Crystal & Symmetry & Theory & C$_{44}$ [GPa] \\
\hline
La$_{6}$AlSb$_{2}$ & P$\bar{6}$2m, no. 189 & ML-r2SCAN+rVV10 & 28.2 \\